In place of calculations or measurements, all entries below give a machine-learned model's estimate of what the named method would yield. Some random noise has been added.

Method: ML-estimated r2SCAN; property: interfacial segregation energy (energy at the preferred interface site, taking the semiconductor interior as zero); structure: an interface between NiGe and Ge(111) containing the Zn-on-Ge substitution (remark: an idealized interface); value: -0.8 eV.
Method: ML-estimated r2SCAN; property: interface segregation energy (lowest-energy interface site minus semiconductor bulk site); structure: the Gd (hcp)/Si(001) heterointerface hosting the Se-on-Si substitution (remark: an idealized interface); value: -4.74 eV.
Evaluating the segregation energy per dopant atom for the Sn_Ge substitutional defect where Cr (bcc) meets Ge(111) (remark: an idealized interface) with ML-estimated r2SCAN gives -0.17 eV.
In this work, the dopant segregation energy for Bi substituting for Si at the buried interface of RuO2-covered Si(110) (remark: an idealized interface) at the ML-estimated r2SCAN level is about -0.6 eV.
For the Mo_i defect at the interface of Cr on Si(111) (remark: an idealized interface), the segregation energy (best interface site versus semiconductor bulk, negative values favour pile-up) expected from ML-estimated r2SCAN is about -3.03 eV.
For substitutional Bi sitting between the PdCu3 film and the Si(110) surface (remark: an idealized interface), we find the ML-estimated r2SCAN interface segregation energy (referenced to the dopant inside the semiconductor, negative if the best interface site attracts it) to be -1.3 eV.
Property: solute segregation energy (energy with the dopant at its preferred interface site less that with it in the semiconductor); system: one Ni atom in an interstitial position at the interface that SiGe(001) forms with Rh (remark: an idealized interface); ML-estimated r2SCAN value: about -1.53 eV.
Note that the ML-estimated r2SCAN bulk-to-interface segregation energy for the C_Si substitutional defect at the interface between WGe2 and Si(110) (remark: an idealized interface) is about -0.7 eV.
The ML-estimated r2SCAN data give the dopant segregation energy for the Mo3P/Si(111) heterointerface hosting one C atom in place of a host Si atom (remark: an idealized interface) as -0.8 eV.
